Crystal, Space group, Functional, V/N [A^3/atom]
KTbS2, P63/mmc, ML-DFT-r2SCAN, 26.2
Ba18La5Al11SnRu3, Immm, ML-DFT-r2SCAN, 37.1
SrAlSi2TeS5, P2, ML-DFT-r2SCAN, 25.3
La6MgAl3AsSe13, P3, ML-DFT-r2SCAN, 26.3
HfZrSb, P4/nmm, ML-DFT-r2SCAN, 22.4
C14H12SNTe, P-1, ML-r²SCAN+rVV10, 10.9
Rb5Mg2Sc3Ga15Ag10Pd5, Pbcm, ML-r²SCAN+rVV10, 21.4
La2Cr3BiTe3O18, P-31c, ML-r²SCAN+U, 13.3